Rough figures, taken from calculations and perturbed at random.

Using approximate HSE06, we find that the complex binding energy for ($\mathrm{Ge_{Al}}$–$\mathrm{H_{i}}$)$^{0}$ formed from $\mathrm{Ge_{Al}}^{+}$ + $\mathrm{H_{i}}^{-}$ (energy released on pairing) for the ($\mathrm{Ge_{Al}}$ + $\mathrm{H_{i}}$) complex in corundum (alumina) is 1.40 eV.
Next is C on Si's site next to interstitial C in 4H-SiC (P63mc), where approximate r²SCAN puts the complex binding energy for ($\mathrm{C_{Si}}$–$\mathrm{C_{i}}$)$^{-}$ formed from $\mathrm{C_{Si}}^{0}$ + $\mathrm{C_{i}}^{-}$ (energy released on pairing) at about 3.38 eV.
Going by approximate r²SCAN, the complex binding energy for ($\mathrm{Si_{Y}}$–$\mathrm{V_{Y}}$)$^{2+}$ formed from $\mathrm{Si_{Y}}^{+}$ + $\mathrm{V_{Y}}^{+}$ (energy released on pairing) for the ($\mathrm{Si_{Y}}$ + $\mathrm{V_{Y}}$) complex in bixbyite yttrium oxide (remark: Si_Y–v_Y(+2) can rearrange into a lower defect; the host may rearrange around Si_Y–v_Y(+2); a lower state of Si_Y–v_Y(+2) may be missing; the host may rearrange around v_Y(+1)) should be 0.64 eV.
Here the complex binding energy for ($\mathrm{C_{O}}$–$\mathrm{Ti_{Hf}}$)$^{3-}$ formed from $\mathrm{C_{O}}^{2-}$ + $\mathrm{Ti_{Hf}}^{-}$ (energy released on pairing) for the ($\mathrm{C_{O}}$ + $\mathrm{Ti_{Hf}}$) complex in orthorhombic HfO$_2$ (hafnium oxide) (Pca2$_1$) is given by approximate HSE06 as -0.66 eV.
Entry for the ($\mathrm{Y_{Hf}}$ + $\mathrm{V_{O}}$) complex in monoclinic hafnium oxide (P2$_1$/c): approximate r²SCAN complex binding energy for ($\mathrm{Y_{Hf}}$–$\mathrm{V_{O}}$)$^{-}$ formed from $\mathrm{Y_{Hf}}^{-}$ + $\mathrm{V_{O}}^{0}$ (energy released on pairing) = 0.21 eV.
The complex binding energy for Fermi level in the middle of the gap (energy released on pairing) that approximate HSE06 assigns to the ($\mathrm{F_{O}}$ + $\mathrm{V_{Hf}}$) complex in monoclinic ordered Hf$_{0.5}$Zr$_{0.5}$O$_2$ (Pc, an ordered alloy) (remark: F_O–v_Hf can rearrange into a lower defect; v_Hf can rearrange into a lower defect) is about 1.86 eV.
For a system consisting of the ($\mathrm{F_{O}}$ + $\mathrm{Si_{Al}}$) complex in rhombohedral perovskite lanthanum aluminate, the approximate r²SCAN complex binding energy for ($\mathrm{F_{O}}$–$\mathrm{Si_{Al}}$)$^{2+}$ formed from $\mathrm{F_{O}}^{+}$ + $\mathrm{Si_{Al}}^{+}$ (energy released on pairing) is about -0.29 eV.
As for the ($\mathrm{In_{Zn}}$ + $\mathrm{S_{O}}$) complex in wurtzite zinc oxide (P6$_3$mc), the complex binding energy for ($\mathrm{In_{Zn}}$–$\mathrm{S_{O}}$)$^{+}$ formed from $\mathrm{In_{Zn}}^{+}$ + $\mathrm{S_{O}}^{0}$ (energy released on pairing) with approximate PBE0 comes out at about -0.16 eV.
Here the complex binding energy for ($\mathrm{N_{O}}$–$\mathrm{H_{i}}$)$^{0}$ formed from $\mathrm{N_{O}}^{-}$ + $\mathrm{H_{i}}^{+}$ (energy released on pairing) for the ($\mathrm{N_{O}}$ + $\mathrm{H_{i}}$) complex in cuprite (cuprous oxide) is given by approximate r²SCAN as 1.5 eV.
The complex binding energy for Fermi level at the conduction band minimum (energy released on pairing) that approximate HSE06 assigns to a vacancy of O next to a vacancy of O in wurtzite ZnO (P63mc) is about -0.1 eV.
Modelling the ($\mathrm{Hf_{Al}}$ + $\mathrm{Si_{Al}}$) complex in alpha-alumina (R-3c) with approximate HSE06, one finds that the complex binding energy for Fermi level in the middle of the gap (energy released on pairing) is about -0.1 eV.
The approximate r²SCAN data give the complex binding energy for ($\mathrm{As_{Ge}}$–$\mathrm{O_{i}}$)$^{+}$ formed from $\mathrm{As_{Ge}}^{+}$ + $\mathrm{O_{i}}^{0}$ (energy released on pairing) for As on Ge's site next to interstitial O in diamond-cubic Ge (Fd-3m) as about 0.4 eV.
Within approximate HSE06, the complex binding energy for Fermi level at the valence band maximum (energy released on pairing) for In on Zn's site next to Li on Zn's site in zinc-blende ZnSe (F-43m) comes to 0.09 eV.
In the case of the ($\mathrm{Sn_{In}}$ + $\mathrm{Zn_{Ga}}$) complex in CuAu-I ordered In$_{0.5}$Ga$_{0.5}$As (P-4m2, an ordered alloy), the complex binding energy for ($\mathrm{Sn_{In}}$–$\mathrm{Zn_{Ga}}$)$^{0}$ formed from $\mathrm{Sn_{In}}^{+}$ + $\mathrm{Zn_{Ga}}^{-}$ (energy released on pairing) from approximate r²SCAN is 0.53 eV.
In the approximate PBE0 description of the ($\mathrm{La_{Hf}}$ + $\mathrm{Ti_{Hf}}$) complex in hafnon (hafnium silicate), the complex binding energy for ($\mathrm{La_{Hf}}$–$\mathrm{Ti_{Hf}}$)$^{3-}$ formed from $\mathrm{La_{Hf}}^{-}$ + $\mathrm{Ti_{Hf}}^{2-}$ (energy released on pairing) is about -0.6 eV.
The approximate r²SCAN functional places the complex binding energy for ($\mathrm{V_{Ge}}$–$\mathrm{V_{O}}$)$^{+}$ formed from $\mathrm{V_{Ge}}^{-}$ + $\mathrm{V_{O}}^{2+}$ (energy released on pairing) for the ($\mathrm{V_{Ge}}$ + $\mathrm{V_{O}}$) complex in tetragonal germanium dioxide (remark: the host may rearrange around v_Ge–v_O(+1); v_Ge–v_O can rearrange into a lower defect; the host may rearrange around v_Ge(-1); v_Ge can rearrange into a lower defect) at about 2.7 eV.
The value we adopt for the approximate HSE06 complex binding energy for Fermi level in the middle of the gap (energy released on pairing) of Al on Y's site next to F on O's site in cubic Y2O3 (Ia-3) is 0.65 eV.
